Within ML-r2SCAN meta-GGA, Ba2Sb2O7 [I41/amd] is found to have a high-frequency dielectric constant of 4.04.

Sr3BiO5 [P-1] was studied in ML-HSE06 hybrid DFT, where its high-frequency dielectric constant equals 4.19.

Within ML-HSE06 hybrid DFT, CrTiNbO6 [P-62m] is found to have a high-frequency dielectric constant of 5.73.

Sr3Fe2O4Cl2 [I4/mmm] was studied in ML-HSE06 hybrid DFT, where its high-frequency dielectric constant equals 3.90.

Sc3BN4 [Cm] was studied in ML-r2SCAN meta-GGA, where its optical dielectric constant calculated with r2SCAN equals 7.09.

Ca6HfS8 [Fm-3m] was studied in ML-HSE06 hybrid DFT, where its high-frequency dielectric constant equals 4.53.

Within ML-HSE06 hybrid DFT, NaCaGeO3(OH) [P21] is found to have a high-frequency dielectric constant of 2.76.

CaMg5S6 [C2/m] was studied in ML-r2SCAN meta-GGA, where its optical dielectric constant calculated with r2SCAN equals 4.94.

SiSeF8 [F-43m] was studied in ML-r2SCAN meta-GGA, where its optical dielectric constant calculated with r2SCAN equals 2.01.

Within ML-r2SCAN+U and HSE06, Cr2Zr3O12 [P-4] is found to have a high-frequency dielectric constant of 4.57.

Within ML-HSE06 hybrid DFT, Al2RhO6 [Pnnm] is found to have a high-frequency dielectric constant of 8.8.

Within ML-HSE06 hybrid DFT, Sr2Mn2ZnCl10 [P1] is found to have a high-frequency dielectric constant of 2.99.